# Properties predicted by machine learning

* Mo3Ni17Cu2Mg12 [Pmm2, no. 25]: ML-r2SCAN intraband plasma frequency 2.8 eV
* Ag2Cu3Pd2 [C2/m, no. 12]: ML-r2SCAN intraband plasma frequency 6.3 eV
* Co2MnLu2 [Immm, no. 71]: ML-r2SCAN intraband plasma frequency 2.8 eV
* AuPdY2 [Amm2, no. 38]: ML-r2SCAN, from the Fermi surface ⟨ωp⟩ 4.2 eV
* RhSi3 [Cmce, no. 64]: ML-r2SCAN intraband plasma frequency 3.7 eV
* Al3Ga4AuLa2 [P-4m2, no. 115]: ML-r2SCAN intraband plasma frequency 3.4 eV
* Pt5Ti3 [I-4, no. 82]: ML-r2SCAN intraband plasma frequency 2.4 eV
* Zn2IrHf4 [R-3m, no. 166]: ML-r2SCAN intraband plasma frequency 3.1 eV
* SnInPt2 [Pmmn, no. 59]: ML-r2SCAN intraband plasma frequency 6.7 eV
* Ga3Rh2La [Cmcm, no. 63]: ML-r2SCAN intraband plasma frequency 3.8 eV
* AlAu4Ca3 [P4/mmm, no. 123]: ML-r2SCAN intraband plasma frequency 5.5 eV
* Al6ZnAuBa2 [F-43m, no. 216]: ML-r2SCAN intraband plasma frequency 3.9 eV
* Pd3Hf2Ca [P4/mmm, no. 123]: ML-r2SCAN intraband plasma frequency 4.6 eV
* Al14Zn3In7 [Pmn21]: ML-r2SCAN intraband plasma frequency 6.1 eV
* EuLi4N2 [I41/amd, no. 141]: ML-r2SCAN, from the Fermi surface ⟨ωp⟩ 0.7 eV
* Mn4La3SrO12 [Pm, no. 6]: ML-r2SCAN+U intraband plasma frequency 2.8 eV
* PdGa8Mg3Ba6 [P-1, no. 2]: ML-r2SCAN intraband plasma frequency 2.0 eV
* AuPtSr2La [I4mm, no. 107]: ML-r2SCAN intraband plasma frequency 3.0 eV
* Zn4ZrMg [P21, no. 4]: ML-r2SCAN intraband plasma frequency 3.5 eV
* Zn17Sc2 [R-3m, no. 166]: ML-r2SCAN intraband plasma frequency 4.3 eV
* PdPt2Sr2 [Immm, no. 71]: ML-r2SCAN intraband plasma frequency 3.1 eV
* Y4Ru4Pd5 [I4/m]: ML-r2SCAN intraband plasma frequency 2.6 eV
* Au4La3Sr3 [R-3m, no. 166]: ML-r2SCAN intraband plasma frequency 2.3 eV
* Cu2PtCo2 [P4/mmm, no. 123]: ML-r2SCAN intraband plasma frequency 6.2 eV
* Lu2MnAsO8 [Cmmm, no. 65]: ML-r2SCAN+U intraband plasma frequency 1.3 eV
* SrMg2Al2 [I4/mmm]: ML-r2SCAN intraband plasma frequency 5.0 eV
* RhAl6MnSr [P4mm, no. 99]: ML-r2SCAN intraband plasma frequency 3.8 eV
* RuSnS [P21/c, no. 14]: ML-r2SCAN intraband plasma frequency 2.5 eV
* HgCuMn2 [Fm-3m, no. 225]: ML-r2SCAN intraband plasma frequency 5.5 eV
* Ba2Sr3Hf2Ni3N5 [I-4]: ML-r2SCAN intraband plasma frequency 2.0 eV
* Sr3Pt4Ge4 [Immm]: ML-r2SCAN intraband plasma frequency 3.9 eV
* Ir3ZrSi2 [C2/m, no. 12]: ML-r2SCAN intraband plasma frequency 2.5 eV